Approximate values from a learned model (not first-principles results):

1. Fe16Re3B12Ir (space group I4/mcm): ML-r2SCAN (remark: without LO-TO splitting) highest Γ-point phonon frequency 697 cm^-1
2. amorphous S68Y32 oxynitride with 50% N: ML-r²SCAN with HSE06's shift (remark: a learned potential made the glass; this method failed a lab check) predicted Tauc-plot optical bandgap 4.13 eV
3. La2P4O13 (space group C2/c): ML-r2SCAN effective hole mass 8.3 m0
4. HfSeS (space group P21/m): ML-r2SCAN r2SCAN electronic dielectric constant 8.4
5. ZnCdSe (Zn content 37.5%)/In0.875Al0.125As0.5625P0.4375 grown on AlSb(001): ML-HSE06 + SOC (remark: this method failed a lab check) conduction band offset of the second layer with respect to the first layer -0.10 eV
6. a-Zr0.94Si0.06O2: ML-r²SCAN+rVV10 (remark: a learned potential made the glass) mass density (ρ) 5.34 g/cm³
7. SrCa2Sb2 (space group P-3m1), Sb vacancy: ML-r²SCAN+rVV10 with HSE06 band edges (remark: further charges may be stable) acceptor level (0/−1) above E_v 1.91 eV
8. amorphous As48Y39Sc13 oxide: ML-r2SCAN (remark: a learned potential made the glass) formation energy E_f -2.85 eV atom⁻¹